ML-r2SCAN + SOC predicts that K5MnBi2 in R-3m has an α (VB spin splitting) of 0.000 eV Å.
ML-r2SCAN + SOC predicts that Cs₉Sr₆Tm₄Sb₃Ru₄O₃₂ in C2/m has an α (VB spin splitting) of 0.000 eV Å.
ML-r2SCAN + SOC gives BaCaS2 in R-3m an α (VB spin splitting) of 0.000 eV Å.
ML-r2SCAN + SOC predicts that BaRu₂Sb₂O₇ in R32 has an α (VB spin splitting) of 0.128 eV Å.
ML-r2SCAN + SOC predicts that PrSb₃Te₆ in P2₁/m has an α (VB spin splitting) of 0.000 eV Å.
ML-r2SCAN + SOC predicts that Ba6Al2Te3O18 in Immm has an α (VB spin splitting) of 0.000 eV Å.
ML-r2SCAN + SOC predicts that Ca10AlZr8NbSi10O50 in P-1 has an α (VB spin splitting) of 0.000 eV Å.
ML-r2SCAN + SOC gives PrTeCl in P4/nmm an α (VB spin splitting) of 0.000 eV Å.
ML-r2SCAN + SOC predicts that potassium chloride in Fm3̄m has an α (VB spin splitting) of 0.000 eV Å.
ML-r2SCAN + SOC predicts that V₆Ag₂Bi₂W₇O₄₀ in Cm has an α (VB spin splitting) of 0.087 eV Å.
ML-r2SCAN + SOC predicts that Sr3As2 in R-3c has an α (VB spin splitting) of 0.000 eV Å.
ML-r2SCAN + SOC predicts that Sr₃LiMn₂Ag₄As₅ in P3̄m1 has an α (VB spin splitting) of 0.000 eV Å.
ML-r2SCAN + SOC predicts that Rb₄CaPa₄ZnS₁₄ in P2₁/c has an α (VB spin splitting) of 0.000 eV Å.
ML-r2SCAN + SOC predicts that CsNa₂I₂Cl in C2/c has an α (VB spin splitting) of 0.000 eV Å.
ML-r2SCAN + SOC gives Ba₂MgO₃ in P1̄ an α (VB spin splitting) of 0.000 eV Å.
ML-r2SCAN + SOC predicts that Na₄Mg₄(C₂O₄)₃F₆ in P1̄ has an α (VB spin splitting) of 0.000 eV Å.